Machine-learning estimates, not calculations

{"formula": "B4 zinc monoxide", "case": "oxygen-site sulfur neighboring an interstitial iron atom", "xc": "ML-predicted HSE06", "E_bind (> 0 is attractive) for S_O^× + Fe_i^•• ⇌ (S_O–Fe_i)^•• [eV]": 0.15}
{"formula": "HfO2", "sg": "Pca21", "case": "W on Hf's site next to Zr on Hf's site", "xc": "ML-estimated HSE06", "E_bind (> 0 is attractive) for W_Hf′ + Zr_Hf^× ⇌ (W_Hf–Zr_Hf)′ [eV]": 0.02}
{"formula": "rock-salt magnesium monoxide", "case": "magnesium-site carbon neighboring magnesium-site scandium", "xc": "ML-predicted HSE06", "E_bind (> 0 is attractive) for C_Mg′′′ + Sc_Mg^× + e⁻ ⇌ (C_Mg–Sc_Mg)′′′′ [eV]": 2.74}
{"formula": "wurtzite GaN", "sg": "P63mc", "case": "Te on N's site next to interstitial N", "xc": "ML-estimated HSE06", "E_bind (> 0 is attractive) for Te_N^• + N_i^× ⇌ (Te_N–N_i)^• [eV]": -0.35}
{"formula": "monoclinic zirconium(IV) oxide", "case": "zirconium-site aluminum neighboring oxygen-site gallium", "xc": "ML-predicted HSE06", "E_bind (> 0 is attractive) for Al_Zr′ + Ga_O^• ⇌ (Al_Zr–Ga_O)^× [eV]": 2}
{"formula": "zinc-blende ZnS", "sg": "F-43m", "case": "As on S's site next to Na on Zn's site", "xc": "estimated HSE06", "E_bind (> 0 is attractive) for As_S′ + Na_Zn′ ⇌ (As_S–Na_Zn)′′ [eV]": -0.75}
{"formula": "4H-carborundum", "sg": "P6_3mc", "case": "carbon-site bromine neighboring carbon-site nitrogen", "xc": "ML-estimated HSE06", "E_bind (> 0 is attractive) for n-type limit, E_F = E_c [eV]": 0.78}
{"formula": "zinc-blende gallium monophosphide", "case": "gallium-site indium neighboring an interstitial oxygen atom", "xc": "ML-estimated HSE06", "E_bind (> 0 is attractive) for neutral pair from neutral constituents [eV]": -0.04}
{"formula": "rhombohedral perovskite lanthanum aluminium oxide", "case": "aluminum-site beryllium neighboring a missing aluminum atom", "xc": "ML-predicted HSE06", "E_bind (> 0 is attractive) for Be_Al^× + v_Al^× ⇌ (Be_Al–v_Al)^× [eV]": 0.81}
{"formula": "wurtzite aluminium nitride", "sg": "P6_3mc", "case": "nitrogen-site sulfur neighboring aluminum-site tantalum", "xc": "surrogate HSE06", "E_bind (> 0 is attractive) for S_N^× + Ta_Al′ ⇌ (S_N–Ta_Al)′ [eV]": 1.71}
{"formula": "2H-MoS2", "sg": "P63/mmc", "case": "Al on Mo's site next to Ga on Mo's site", "xc": "ML-predicted HSE06", "E_bind (> 0 is attractive) for Al_Mo′′ + Ga_Mo′ ⇌ (Al_Mo–Ga_Mo)′′′ [eV]": -0.28}
{"formula": "α-aluminum(III) oxide", "case": "oxygen-site gallium neighboring an interstitial copper atom", "xc": "ML-estimated HSE06", "E_bind (> 0 is attractive) for neutral pair from neutral constituents [eV]": 4.98}
{"formula": "diamond cubic Si", "sg": "Fd-3m", "case": "interstitial Mn next to interstitial Mn", "xc": "estimated HSE06", "E_bind (> 0 is attractive) for neutral pair from neutral constituents [eV]": 1.13}
{"formula": "cubic indium monophosphide", "sg": "F-43m", "case": "indium-site aluminum neighboring indium-site tungsten", "xc": "surrogate HSE06", "E_bind (> 0 is attractive) for neutral pair from neutral constituents [eV]": -0.03}
{"formula": "beta-gallium sesquioxide", "sg": "C2/m", "case": "gallium-site germanium neighboring an interstitial nickel atom", "xc": "ML-HSE06", "E_bind (> 0 is attractive) for Ge_Ga^• + Ni_i^•• ⇌ (Ge_Ga–Ni_i)^••• [eV]": -0.87}
{"formula": "HfZrO4", "sg": "Pc", "case": "Mg on Hf's site next to interstitial Na, an ordered alloy", "xc": "ML-HSE06", "E_bind (> 0 is attractive) for Mg_Hf^× + Na_i^• ⇌ (Mg_Hf–Na_i)^• [eV]": 0.69}
{"formula": "α-quartz SiO2", "sg": "P3221", "case": "O on Si's site next to interstitial N", "xc": "ML-predicted HSE06", "E_bind (> 0 is attractive) for O_Si^× + N_i^• ⇌ (O_Si–N_i)^• [eV]": 3.3}
{"formula": "diamond-cubic germanium", "sg": "Fd-3m", "case": "vacancy neighboring an interstitial potassium atom", "xc": "surrogate HSE06", "E_bind (> 0 is attractive) for v_Ge′′′′ + K_i^• ⇌ (v_Ge–K_i)′′′ [eV]": 1.6}
{"formula": "monoclinic indium gallium zinc oxide (InGaZnO4)", "sg": "P2/m", "case": "interstitial cobalt atom neighboring an interstitial iron atom, ordered alloy", "xc": "ML-HSE06", "E_bind (> 0 is attractive) for Co_i^• + Fe_i^• ⇌ (Co_i–Fe_i)^•• [eV]": -0.12}
{"formula": "anatase titanium(IV) oxide", "sg": "I4_1/amd", "case": "oxygen-site nitrogen neighboring titanium-site tantalum", "xc": "estimated HSE06", "E_bind (> 0 is attractive) for neutral pair from neutral constituents [eV]": 2.02}
{"formula": "tetragonal hafnium(IV) silicate (HfSiO4)", "sg": "I4_1/amd", "case": "silicon-site boron neighboring an interstitial beryllium atom", "xc": "ML-HSE06", "E_bind (> 0 is attractive) for B_Si′ + Be_i^× ⇌ (B_Si–Be_i)′ [eV]": 0.39}
{"formula": "hexagonal lanthanum sesquioxide", "sg": "P-3m1", "case": "oxygen-site arsenic neighboring lanthanum-site silicon", "xc": "estimated HSE06", "E_bind (> 0 is attractive) for As_O^••••••• + Si_La^• ⇌ (As_O–Si_La)^•••••••• [eV]": 0.97}
{"formula": "hexagonal boron nitride", "case": "boron-on-nitrogen antisite defect neighboring boron-site titanium", "xc": "ML-estimated HSE06", "E_bind (> 0 is attractive) for neutral pair from neutral constituents [eV]": 1.75}
{"formula": "rutile tin(IV) oxide", "case": "missing tin atom neighboring an interstitial iron atom", "xc": "surrogate HSE06", "E_bind (> 0 is attractive) for p-type limit, E_F = E_v [eV]": 2.48}